Estimated by a model fitted to DFT

Crystal  Method  Remark  Work of separation [J/m²]
Cd(0001) on Ta-ended TaN(10−11) (tungsten carbide structure)  ML-r2SCAN+rVV10  this method has passed no lab check, and failed one on pairs that react  2.43
Pa-3 MgTe<sub>2</sub> (110) with a Fd-3m MgCu<sub>2</sub> (110) overlayer  ML-r2SCAN+rVV10  this method failed a lab check: work of separation  1.91
P4<sub>2</sub>/mnm SnO<sub>2</sub> (101) with a Pnma PdGe (011) overlayer  ML-r2SCAN+rVV10  this method failed a lab check: work of separation  1.33
I41/amd ZrSiO4(100) on F-43m TaRuSb(110)  ML-r2SCAN+rVV10  -  1.86
Pm-3m TlCl(110) on Ibam SiS2(100)  ML-r2SCAN+rVV10  -  0.16
Pnnm OsSb<sub>2</sub> (010) with an I4<sub>1</sub>/amd YSi<sub>2</sub> (001) overlayer  ML-r2SCAN+rVV10  this method failed a lab check: work of separation  1.73
Fd-3m Mg<sub>2</sub>GeO<sub>4</sub> (110) with a Pnma CaZrO<sub>3</sub> (001) overlayer  ML-r2SCAN+rVV10  -  2.99
Pm-3m SrTiO<sub>3</sub> (100) with a P4/nmm HfSiS (001) overlayer  ML-r2SCAN+rVV10  this method failed a lab check: work of separation  0.5
Fm-3m AgBr (110) with a F-43m InP (100) overlayer  ML-r2SCAN+rVV10  -  1.05
R-3m Y<sub>2</sub>C (0001) with a P4/mmm FePt (001) overlayer  ML-r2SCAN+rVV10  -  3.48
I41md TaAs(103) on P-3m1 Mg3Sb2(0001)  ML-r2SCAN+rVV10  this method failed a lab check: work of separation  1.13
Pnma CuSbS<sub>2</sub> (001) with a Fm-3m HoS (100) overlayer  ML-r2SCAN+rVV10  this method failed a lab check: work of separation  1.32
Pnma Rb<sub>2</sub>ZnCl<sub>4</sub> (001) with a Fm-3m Co (100) overlayer  ML-r2SCAN+rVV10  this method failed a lab check: work of separation  0.47
Au (001)/YPO<sub>4</sub> (100) interface  ML-r2SCAN+rVV10  this method failed a lab check: a work of adhesion's change between two substrates  0.67
P6<sub>3</sub>mc BeO (10-10) with a Pnma YAlO<sub>3</sub> (110) overlayer  ML-r2SCAN+rVV10  -  1.4
P4/nmm BaHCl (101) with a P2<sub>1</sub>2<sub>1</sub>2 Pd<sub>7</sub>Se<sub>4</sub> (010) overlayer  ML-r2SCAN+rVV10  this method failed a lab check: work of separation  0.88
Pm-3m YZn (100) with an I4/mmm MoSi<sub>2</sub> (001) overlayer  ML-r2SCAN+rVV10  -  3.68
Fm-3m Na2O(111) on R3m MoS2(0001)  ML-r2SCAN+rVV10  -  0.37
I4/mcm Co<sub>2</sub>B (110) with a Fm-3m Ni (100) overlayer  ML-r2SCAN+rVV10  -  4.04
R-3m CaCN<sub>2</sub> (01-12) with a Cmc2<sub>1</sub> SrBi<sub>2</sub>Ta<sub>2</sub>O<sub>9</sub> (100) overlayer  ML-r2SCAN+rVV10  -  0.98
Pnma Ni<sub>2</sub>Si (001) with a Fm-3m Pb (111) overlayer  ML-r2SCAN+rVV10  -  2.09
Im-3m Na (111) with a Pm-3m TmMg (110) overlayer  ML-r2SCAN+rVV10  -  0.89
Ru (0001)/Ti-terminated Ti<sub>5</sub>Si<sub>3</sub> (0001) interface  ML-r2SCAN+rVV10  this method has passed no lab check, and failed one on pairs that react  4.82
Pna2<sub>1</sub> MgGeN<sub>2</sub> (100) with a P6<sub>3</sub>/m Nb<sub>3</sub>Se<sub>4</sub> (10-10) overlayer  ML-r2SCAN+rVV10  this method failed a lab check: work of separation  1.84
I4/mmm WSi<sub>2</sub> (101) with a Cmmm Nb<sub>5</sub>B<sub>6</sub> (010) overlayer  ML-r2SCAN+rVV10  -  4.2
Fm-3m PtSn2(110) on P63/mmc La(0001)  ML-r2SCAN+rVV10  -  2.47
P-3m1 BaMg<sub>2</sub>Sb<sub>2</sub> (0001) with a P6<sub>3</sub>/mcm Sc<sub>5</sub>Si<sub>3</sub> (0001) overlayer  ML-r2SCAN+rVV10  this method failed a lab check: work of separation  2.18
P42/mnm MoO2(101) on Immm CsO(011)  ML-r2SCAN+rVV10  this method failed a lab check: work of separation  0.54
Pm-3m HoRh (110) with a P6/mmm SrPd<sub>5</sub> (11-21) overlayer  ML-r2SCAN+rVV10  -  2.99
Pm-3m RuAl(110) on Pm-3m LiTl(110)  ML-r2SCAN+rVV10  -  2.4
Fm-3m ScB12(111) on Fm-3m PaN(111)  ML-r2SCAN+rVV10  -  5.36
Fd-3m LuRh<sub>2</sub> (111) with a P4/mmm CoPt (100) overlayer  ML-r2SCAN+rVV10  -  4.02